Approximate values from a learned model for materials that may not exist (not first-principles results):

We ran ML-hybrid DFT (HSE06) on SrNbO3 (P4/mbm) and found that its estimated band gap with spin-orbit coupling is 0.01 eV.